| compound | symmetry | case | theory | result |
|---|---|---|---|---|
| Sc$_4$La$_2$GeSe$_5$ | P2/m | - | ML-r2SCAN meta-GGA | volumetric mass density 5.40 g cm⁻³ |
| CsSrAsSe4 | P21/m | - | ML-r²SCAN+rVV10 | estimated minimum direct band gap 1.49 eV |
| vanadium cadmium chloride (VCd$_7$Cl$_{19}$) | P3m1 | - | ML-r²SCAN+rVV10 | hole effective mass in the ab plane 4.4 mₑ |
| Cd$_5$Ti$_{15}$Sr$_4$Ba$_6$O$_{45}$ | P$\bar{1}$ | - | ML-r²SCAN shifted to the HSE06 gap | optical anisotropy Δn (589 nm) 0.062 |
| barium strontium sulfide (Ba$_3$SrS$_4$) | Cmmm | - | ML-r²SCAN+rVV10 | energy offset of the second conduction band from the first 0.01 eV |
| Mn$_2$Br$_7$F | P2$_1$ | - | ML-r²SCAN+rVV10 | volumetric mass density 4.24 g cm⁻³ |
| sodium copper fluoride (Na$_2$CuF$_6$) | P2$_1$/c | for T = 300 K | ML-r2SCAN meta-GGA | median group velocity of heat-carrying phonons 2.02 km s⁻¹ |
| Ga2Al5 | P-3m1 | - | ML-r2SCAN meta-GGA | net magnetic moment μ 0.000 μB/atom |